Estimates, from a fitted model

For each compound: ML-estimated static relative permittivity; ML-estimated modulus of rigidity [GPa]
InO8PTe2 [P21/c] | 13.4 26
TiSe$_{3}$O$_{8}$ | 33.6 30
TeI$_{2}$ | 12.2 7.6
TiHoI$_{3}$ | 8.8 11
Cd1.4355Mn0.0145Al1.1C0.45O4 | 10.9 43
TiCs$_{2}$Ge$_{4}$O$_{11}$ | 12.1 42
Zn$_{2}$B$_{2}$O$_{5}$ | 7.2 45
HfSnO4 | 15.7 100
Nb$_{4}$Sr$_{3}$Ba$_{2}$O$_{15}$ | 56 61
MgSiNb$_{2}$O$_{8}$ | 15.0 70
Ba$_{5}$Sb$_{2}$P$_{2}$O$_{15}$ | 12.6 40
Ag$_{2}$Re$_{2}$ZnTi$_{6}$O$_{21}$ | 45.4 51
La2Hf2SiO9 | 17.1 66
CBr | 4.06 6.4
NaCsSeO4 | 6.5 14
OS | 4.35 6.5